* monoclinic ErCs₅Te₃S₅ (1 0 0) in P2₁/m, #11: ML-r2SCAN+rVV10 (remark: 4f levels left out) ionization potential 3.56 eV
* orthorhombic Zn₂IrMg (0 1 0) in Cmcm, #63: ML-r2SCAN work function φ 3.53 eV
* P4/nmm TaMoN(001) on Pnma LaAsTe(001): ML-r2SCAN+rVV10 (remark: this method failed a lab check) work of separation 1.08 J m⁻²
* Hf2Fe6Co8Mo5W2 in Cmmm: ML-r2SCAN modulus of elasticity in shear 94 GPa
* monoclinic Bi₂Co₂Mn in P2/m, #10: ML-r2SCAN Drude plasma frequency 3.79 eV
* a-La-Ti-O (cation ratio La:Ti = 88:12): an ML model of a learned potential specific mass 5.71 g/cm^3
* NaBi2NbO6 in Pa-3: ML-r2SCAN+U modulus of elasticity in shear 36.1 GPa
* C15 Ni₂Pr (2 1 0): ML-r2SCAN γ_surf 1.28 J m⁻²
* hexagonal SnCuLa₃Se₇ in P6₃, #173, As incorporated on the Sn sublattice (As_{Sn}), defect formation energy minimized over growth conditions: ML-r2SCAN+rVV10 with HSE06 band edges (remark: further charges may be stable) formation energy with the Fermi level at midgap 0.56 eV
* triclinic NiAs₁₀ in P1̄, #2, interchange of one Ni atom and one As atom, charge: 0: ML-r2SCAN+rVV10 formation energy of a pair of neighbouring anti-site defects 2.13 eV
* Ru (101̄0)/1L-InSe contact: ML-r2SCAN+rVV10 unrelaxed work of adhesion 3.72 J m⁻²
* Au (111)/Bi₂O₃ (010) (bismite type): ML-r2SCAN+rVV10 with HSE06 band edges electron injection barrier 1.80 eV
* rhombohedral BaFrAt₃ (011̄2) in R3̄c, #167: ML-r2SCAN+rVV10 γ_surf 0.20 J m⁻²
* monoclinic Sn₃In₆As₂Se₉S₃ in P2₁/c, #14, Ca incorporated on the Sn sublattice (Ca_{Sn}): ML-DD-RSH-CAM (remark: further charges may be stable) acceptor ionization energy (−1/0) 0.83 eV
* monoclinic Al₂KSbO₆ in C2/m, #12: ML-HSE06 high-frequency dielectric constant 2.68
* amorphous aluminum calcium oxide (Al₀.₆₁Ca₀.₃₉O₁.₃₀₅): ML-r2SCAN+rVV10 (remark: a learned potential made the glass) gravimetric density 2.94 g/cm^3
* orthorhombic Ge₂CuZn₅ in Cmcm, #63: ML-r2SCAN Drude plasma frequency 5.28 eV
* amorphous niobium lanthanum titanium lead oxide (Nb₀.₃₃La₀.₃Ti₀.₁₉Pb₀.₁₈O₁.₈₃₅): ML-r2SCAN+rVV10 (remark: a learned potential made the glass) modulus of elasticity 69 GPa
* monoclinic MgCuLaSe₃ (1 0 0) in P2₁/m, #11: ML-r2SCAN γ_surf 0.51 J m⁻²
* amorphous tantalum yttrium silicon titanium oxide (Ta₀.₄Y₀.₄Si₀.₁₁Ti₀.₀₉O₂): ML-r2SCAN (remark: a learned potential made the glass) estimated E_gap (incl. tail states) 3.61 eV
* film of bcc K (100) on monoclinic HfS₃ (001): ML-r2SCAN+rVV10 (remark: this method failed a lab check) work of separation 1.02 J m⁻²
* hexagonal BeCoB (112̄0) in P6̄2m, #189: ML-r2SCAN γ_surf 2.27 J m⁻²
* In₀.₆₂₅Al₀.₃₇₅As₀.₄₃₇₅P₀.₅₆₂₅/Ga₀.₇₅In₀.₂₅P heterostructure, pseudomorphic on GaAs(001): ML-HSE06+SOC (remark: this method failed a lab check) valence band offset Ev(In₀.₆₂₅Al₀.₃₇₅As₀.₄₃₇₅P₀.₅₆₂₅) − Ev(In₀.₂₅Ga₀.₇₅P) 0.08 eV
* hexagonal Mo₃GaNaO₈ (112̄0) in P6₃mc, #186, from the bulk band edges: ML-HSE06 ionization potential 6.24 eV
* tetragonal BaTa₈ in I4/mmm, #139: ML-r2SCAN formation enthalpy 0.22 eV/atom
* amorphous Ge32Ga20Se4S44: an ML model of a learned potential specific mass 3.75 g/cm^3
* In₀.₀₆₂₅Al₀.₀₆₂₅Ga₀.₈₇₅Sb/GaSb heterostructure, pseudomorphic on In₀.₆₂₅Al₀.₃₇₅P(001): ML-HSE06+SOC (remark: this method failed a lab check) valence band offset Ev(In₀.₀₆₂₅Al₀.₀₆₂₅Ga₀.₈₇₅Sb) − Ev(GaSb) 0.01 eV
* Y3Ta2Ge2 in P2: ML-r2SCAN+rVV10 modulus of elasticity in shear 53 GPa
* triclinic Ru₃Cd₂ZnCa₄Ba₂S₁₈ in P1̄, #2: ML-HSE06 high-frequency dielectric constant 6.80
* Fm-3m K2O(110) on P3121 GeO2(10-10): ML-r2SCAN+rVV10 (remark: this method failed a lab check) work of separation 2.12 J m⁻²
* a-Ca-Mg-O (cation ratio Ca:Mg = 58:42): ML-r2SCAN+rVV10 (remark: a learned potential made the glass) modulus of elasticity 84 GPa
* orthorhombic Sc₆Au₅Pd in Cmmm, #65: ML-r2SCAN formation enthalpy -0.87 eV/atom